Estimates for ideal, clean interfaces

formula & functional & remark & work of interfacial separation [J/m²] \\
\hline
Fm-3m Cu(100) on Fm-3m YSb(100) & surrogate r2SCAN+rVV10 & - & 1.84 \\
Mo5Ge3(101) on top of Ta2N(10-10) & surrogate r2SCAN+rVV10 & - & 4.61 \\
Ti(0001) on top of HfB12(100) & surrogate r2SCAN+rVV10 & - & 6.05 \\
Nb(110) on top of Sr(10-10) & surrogate r2SCAN+rVV10 & - & 1.74 \\
Al(111) on top of trigonal SiO2(10-10) & surrogate r2SCAN+rVV10 & this method failed a lab check: work of separation & 2.41 \\
Ti2GaC(0001) on top of Ni2B(110) & surrogate r2SCAN+rVV10 & - & 4.9 \\
R-3m B(10-11) on P-3m1 MgCl2(0001) & surrogate r2SCAN+rVV10 & - & 0.28 \\
ZnSiAs2(110) on top of TlInSe2(110) & surrogate r2SCAN+rVV10 & - & 1.06 \\
Pm-3n Nb3Pt(100) on P6/mmm LaGa2(0001) & surrogate r2SCAN+rVV10 & - & 3.51 \\
YSi(001) on top of MgSiAs2(110) & surrogate r2SCAN+rVV10 & this method failed a lab check: work of separation & 1.49 \\
CoB(210) on top of BaWO4(001) & surrogate r2SCAN+rVV10 & this method failed a lab check: work of separation & 0.66 \\
TiN(100) on top of Cu2SnTe3(010) & surrogate r2SCAN+rVV10 & - & 0.64 \\
Gd2BiO2(101) on top of Tc(10-10) & surrogate r2SCAN+rVV10 & - & 2.27 \\
Pd(111) on top of Sr2PdO3(001) & surrogate r2SCAN+rVV10 & this method failed a lab check: work of separation & 1.02 \\
HoS(100) on top of NaLuS2(0001) & surrogate r2SCAN+rVV10 & this method failed a lab check: work of separation & 0.55 \\
SrPd5(11-21) on top of ZrTe3(001) & surrogate r2SCAN+rVV10 & - & 1.56 \\